ML estimates (not calculations).

With ML-r2SCAN with HSE06 band edges, we obtain for O vacancy in AlPO4 (P3121) (in the growth that favours it most) (remark: further charges may be stable) a defect formation energy at mid-gap of 1.51 eV.
Calculations on non-crystalline WYOxNy (W:Y = 83:17, O:N = 13:87) with ML-r2SCAN (remark: a learned potential made the glass) yield a static relative permittivity of 20.4.
Calculations on tetragonal ordered ZnTe₀.₅Se₀.₅ (110) (I4̄2d) (from the bulk band edges) with ML-HSE06 yield a valence band maximum below the vacuum level of 5.89 eV.
Calculations on triclinic F₁₈Ni₂Sn₃Zn (P1̄) with ML-r2SCAN+U (remark: without LO-TO splitting) yield a highest phonon wavenumber at q = 0 (without LO–TO splitting) of 645 1/cm.
Calculations on hexagonal Ga₃Mg₉Y₆Zn₇ (P6₃mc) with ML-r2SCAN yield an incompressibility of 60 GPa.
Calculations on Hf (101̄0)/1L-WSe₂ with ML-r2SCAN+rVV10 with HSE06 band edges (remark: this method failed a lab check) yield an electron barrier height of 0.76 eV.
With ML-HSE06, we obtain for K3AgO2 (Ibam) an electronic part of the relative permittivity (εel) of 3.19.
Calculations on orthorhombic GeMg₂Se₄ (121) (Pnma) (from the bulk band edges) with ML-r2SCAN yield a valence band maximum below the vacuum level of 6.34 eV.
Calculations on the (110) surface of SrZnP2 (I4/mmm) with ML-r2SCAN+rVV10 yield a work function Φ of 3.26 eV.
With ML-r2SCAN, we obtain for the crystalline Cd₃Ni/a-ZrO₂ interface (remark: a learned potential made the glass; this method failed a lab check) an effective metal work function of 3.98 eV.
With ML-r2SCAN+rVV10, we obtain for LiTl (100)/BaGeF₆ (101̄0) (remark: this method failed a lab check) an ideal work of separation of 0.62 J m⁻².
With ML-r2SCAN, we obtain for amorphous SiO₂/HfO₂ with a mixed-oxide dipole layer (75% Ba, 25% Nd) (remark: a learned potential made the glass; this method failed a lab check; the HfO2 is largely crystalline) a Vth shift of -1.200 V.
With ML-r2SCAN+rVV10, we obtain for orthorhombic GaLi₂S (111) (Cmcm) an E_surf of 0.55 J m⁻².
With ML-r2SCAN, we obtain for SrCaBeZnTe2O10 (P-1) a CBM effective mass of 0.49 m_0.
With ML-r2SCAN, we obtain for triclinic Cs₂HfHg₂LaS₅Se₂ (P1̄) a G-modulus of 9.4 GPa.
Calculations on orthorhombic HgIn₂Te₄ (P2₁2₁2₁) with ML-r2SCAN+rVV10 yield a hole effective mass mp* of 0.57 m_0.
Calculations on bilayer TaCoSe4 with ML-r2SCAN+rVV10 (remark: this method failed a lab check) yield a W_sep of 0.345 J m⁻².
Calculations on orthorhombic In₉Mn₃Ni₃Sc₃₆V₁₃ (Pmmm) with ML-r2SCAN yield a plasma frequency ωp of 1.33 eV.
Calculations on substitutional lanthanum on the calcium site (La(Ca)) in orthorhombic CaCuSe₂TeY (Cmcm) (optimal growth conditions for forming the defect) with ML-r2SCAN+rVV10 with HSE06 band edges (remark: further charges may be stable) yield a defect formation energy at mid-gap of 0.40 eV.
Calculations on amorphous As30Ga6Te64 with an ML model of a learned potential yield a ρ_mass of 5.44 g/cm3.
With ML-r2SCAN+rVV10, we obtain for CuRhO₂ (011̄2)/BP (110) (remark: this method failed a lab check) an ideal work of separation of 2.01 J m⁻².
With ML-r2SCAN, we obtain for rhombohedral Bi₁₅La₁₆O₄₈W (R3) an incompressibility of 66 GPa.
With ML-r2SCAN, we obtain for non-crystalline Si₀.₃₆Y₀.₂₇Sc₀.₂₅Ta₀.₁₂O₁.₈ (remark: a learned potential made the glass) an energy of formation of -3.35 eV per atom.
With ML-HSE06 + SOC, we obtain for the MgTe/Cd₀.₈₇₅Mg₀.₁₂₅Se₀.₁₈₇₅Te₀.₈₁₂₅ interface (substrate: CdTe(001)) (remark: this method failed a lab check) a valence band step from Cd₀.₈₇₅Mg₀.₁₂₅Se₀.₁₈₇₅Te₀.₈₁₂₅ to MgTe of -0.51 eV.